According to ML-r²SCAN, Zr<sub>2</sub>PO<sub>2</sub> (space group P-3m1) has a predicted electronic band gap of 0.00 eV.

According to ML-r²SCAN, BaNbN2 (space group I41/amd) has a predicted electronic band gap of 0.00 eV.

According to ML-r²SCAN, intermetallic PrYCo<sub>4</sub>In<sub>2</sub> (space group Pmm2) (remark: 4f levels left out) has a predicted electronic band gap of 0.00 eV.

At the ML-r²SCAN+rVV10 level, C<sub>16</sub>H<sub>8</sub>F<sub>3</sub>NTe<sub>3</sub> (space group P-1) shows a predicted electronic band gap of 1.18 eV.

At the ML-r²SCAN+rVV10 level, Cu<sub>3</sub>Se<sub>4</sub> (copper selenide) (space group R-3) shows a predicted electronic band gap of 0.00 eV.

According to ML-r²SCAN, intermetallic MnAg<sub>5</sub>Bi<sub>2</sub> (space group P4/mmm) has a predicted electronic band gap of 0.00 eV.

At the ML-r²SCAN level, La<sub>4</sub>FeGa<sub>6</sub>Si<sub>6</sub> (lanthanum iron gallium silicide) (space group Im-3m) shows a predicted electronic band gap of 0.00 eV.

According to ML-r²SCAN+rVV10, KMo<sub>2</sub>N<sub>3</sub> (potassium molybdenum nitride) (space group P6<sub>3</sub>/mmc) has a predicted electronic band gap of 0.00 eV.

According to ML-r²SCAN, intermetallic SrCuGaSn<sub>2</sub> (space group Imma) has a predicted electronic band gap of 0.00 eV.

According to ML-r²SCAN+U, CaSnBi<sub>4</sub>O<sub>8</sub> (calcium tin bismuth oxide) (space group R3m) has a predicted electronic band gap of 1.15 eV.

At the ML-r²SCAN level, NaAgSn<sub>2</sub>F<sub>10</sub>·2H<sub>2</sub>O (space group C2/m) shows a predicted electronic band gap of 2.66 eV.

At the ML-r²SCAN+rVV10 level, CaGeSe2 (space group P21/c) shows a predicted electronic band gap of 1.26 eV.

According to ML-r²SCAN, Ag4SeF3 (space group I4/mmm) has a predicted electronic band gap of 0.00 eV.

According to ML-r²SCAN, Sc<sub>3</sub>Al<sub>2</sub>MoO<sub>10</sub> (scandium aluminum molybdenum oxide) (space group P4/nmm) has a predicted electronic band gap of 0.45 eV.

According to ML-r²SCAN, AgAlSiS<sub>4</sub> (space group I-4) has a predicted electronic band gap of 3.25 eV.

According to ML-r²SCAN, Cs<sub>3</sub>K<sub>2</sub>ReO<sub>6</sub> (cesium potassium rhenium oxide) (space group C2/m) has a predicted electronic band gap of 2.63 eV.

According to ML-r²SCAN, HfSn<sub>2</sub>O<sub>6</sub> (hafnium tin oxide) (space group Pnnm) has a predicted electronic band gap of 2.60 eV.

According to ML-r²SCAN, intermetallic La<sub>2</sub>Y<sub>2</sub>Mg (space group C2/m) has a predicted electronic band gap of 0.00 eV.

According to ML-r²SCAN, Nb<sub>3</sub>NiO<sub>2</sub> (niobium nickel oxide) (space group Pnma) has a predicted electronic band gap of 0.00 eV.

According to ML-r²SCAN+rVV10, Sr<sub>3</sub>Sc<sub>6</sub>AlIn<sub>5</sub>Se<sub>21</sub> (space group Cc) has a predicted electronic band gap of 1.76 eV.

According to ML-r²SCAN, K<sub>3</sub>Na<sub>2</sub>ScCdAs<sub>2</sub>O<sub>10</sub> (space group P-1) has a predicted electronic band gap of 3.60 eV.

At the ML-r²SCAN level, Ag<sub>2</sub>CuVTe<sub>4</sub> (silver copper vanadium telluride) (space group P-42m) shows a predicted electronic band gap of 0.54 eV.

According to ML-r²SCAN+U+rVV10, NiIrCl<sub>5</sub> (nickel iridium chloride) (space group P-1) has a predicted electronic band gap of 1.55 eV.

At the ML-r²SCAN+rVV10 level, SrLa<sub>3</sub>Sb<sub>4</sub> (strontium lanthanum antimonide) (space group P-3m1) shows a predicted electronic band gap of 0.00 eV.